Estimated by a model fitted to DFT

[ML-estimated hybrid DFT (HSE06)] corundum (aluminum(III) oxide), nearest-neighbor Ni_i–Y_Al pair: binding energy (positive if they attract) (Y_Al(0) + Ni_i(+2) → Y_Al–Ni_i(+2)) = 0.29 eV
[estimated hybrid DFT (HSE06)] m-hafnium(IV) oxide, nearest-neighbor Te_O–Sr_Hf pair: binding energy (positive if they attract) (Sr_Hf(-2) + Te_O(+4) → Sr_Hf–Te_O(+2)) = 3.08 eV